| crystal | functional | remark | mass density (ρ) [g cm⁻³] |
|---|---|---|---|
| amorphous FeCoSiP alloy (atomic ratio Fe:Co:Si:P = 59:6:8:27) | ML-r2SCAN | a learned potential made the glass | 6.70 |
| a-FeTaSiB (atomic ratio Fe:Ta:Si:B = 33:6:32:29) | ML-r2SCAN | a learned potential made the glass | 6.60 |
| a-La–Zr–O–N (42 at.% La, 2.2 at.% Zr, 32.3 at.% O and 23.4 at.% N) | ML-r2SCAN+rVV10 | a learned potential made the glass | 6.02 |
| a-Hf–Al–Ba–O–N (25.7 at.% Hf, 11.7 at.% Al, 7.7 at.% Ba, 11 at.% O and 43.9 at.% N) | ML-r2SCAN+rVV10 | a learned potential made the glass | 7.58 |
| a-Hf₁₇.₉Al₁₃.₈Y₄.₇O₆₃.₆ | ML-r2SCAN+rVV10 | a learned potential made the glass | 6.97 |
| a-La–Hf–Zr–O–N (24.2 at.% La, 7.7 at.% Hf, 6.5 at.% Zr, 55.4 at.% O and 6.2 at.% N) | ML-r2SCAN+rVV10 | a learned potential made the glass | 6.70 |
| amorphous MoAlFe alloy (atomic ratio Mo:Al:Fe = 86:12:2) | ML-r2SCAN | a learned potential made the glass | 9.12 |
| a-Hf–Al–Zr–O–N (15 at.% Hf, 13.2 at.% Al, 9.4 at.% Zr, 49.9 at.% O and 12.5 at.% N) | ML-r2SCAN+rVV10 | a learned potential made the glass | 6.74 |
| amorphous Ge4Se62Nb34 | ML-r2SCAN+rVV10 | a learned potential made the glass | 5.15 |
| a-Ta₁₇.₁Te₇.₃Si₆.₁O₆₉.₅ | ML-r2SCAN+rVV10 | a learned potential made the glass | 6.01 |
| a-AsTeSe (atomic ratio As:Te:Se = 6:41:53) | ML-r2SCAN+rVV10 | a learned potential made the glass | 5.01 |
| amorphous CoZrHfSi alloy (atomic ratio Co:Zr:Hf:Si = 51:12:12:25) | ML-r2SCAN | a learned potential made the glass | 8.53 |
| amorphous W44Te27Zr17La12 oxide | ML-r2SCAN+rVV10 | a learned potential made the glass | 5.81 |
| amorphous FeNiB alloy (atomic ratio Fe:Ni:B = 91:5:4) | ML-r2SCAN | a learned potential made the glass | 7.62 |
| a-Ta₁₆.₈Hf₇Ti₆.₇O₆₉.₅ | ML-r2SCAN+rVV10 | a learned potential made the glass | 7.34 |
| a-GeAs (atomic ratio Ge:As = 34:66) | ML-r2SCAN+rVV10 | a learned potential made the glass | 4.99 |
| a-GeSiTeSe (atomic ratio Ge:Si:Te:Se = 26:15:52:7) | ML-r2SCAN+rVV10 | a learned potential made the glass | 4.82 |
| amorphous Ge oxynitride with 39% N | ML-r2SCAN+rVV10 | a learned potential made the glass | 4.40 |
| amorphous CoMoB alloy (atomic ratio Co:Mo:B = 65:8:27) | ML-r2SCAN | a learned potential made the glass | 8.38 |
| a-(Hf0.71Ti0.19Si0.1)O2 | ML-r2SCAN+rVV10 | a learned potential made the glass | 7.79 |
| amorphous ZrAl alloy (atomic ratio Zr:Al = 78:22) | ML-r2SCAN | a learned potential made the glass | 5.90 |
| amorphous ZrFe alloy (atomic ratio Zr:Fe = 71:29) | ML-r2SCAN | a learned potential made the glass | 6.83 |
| amorphous Ta64Nb26Si10 oxide | ML-r2SCAN+rVV10 | a learned potential made the glass | 6.05 |
| a-GeSbTeSe (atomic ratio Ge:Sb:Te:Se = 27:14:28:31) | ML-r2SCAN+rVV10 | a learned potential made the glass | 5.15 |
| amorphous silicon-antimony-tellurium (13 at.% Si, 60 at.% Sb and 27 at.% Te) | ML-r2SCAN+rVV10 | a learned potential made the glass | 5.63 |
| amorphous CoFeB alloy (atomic ratio Co:Fe:B = 60:18:22) | ML-r2SCAN | a learned potential made the glass | 8.09 |
| a-Ti₂₀.₈Ge₁₀Mg₃.₈O₆₅.₄ | ML-r2SCAN+rVV10 | a learned potential made the glass | 3.95 |
| a-Zn₂₈.₈Ga₁₄.₆In₂.₃O₅₄.₂ | ML-r2SCAN+rVV10 | a learned potential made the glass | 5.47 |
| a-Ta₁₁.₈Nb₇.₇Ga₇.₁Ba₇.₁O₆₆.₄ | ML-r2SCAN+rVV10 | a learned potential made the glass | 5.99 |
| a-Si–Al–O–N (26.1 at.% Si, 13.4 at.% Al, 36.9 at.% O and 23.6 at.% N) | ML-r2SCAN+rVV10 | a learned potential made the glass | 2.83 |
| a-Hf₂₅.₂Ti₅.₇Zn₁.₃Ta₁.₃O₆₆.₄ | ML-r2SCAN+rVV10 | a learned potential made the glass | 8.50 |
| amorphous Si61Zr32Y7 oxynitride with 67% N | ML-r2SCAN+rVV10 | a learned potential made the glass | 4.05 |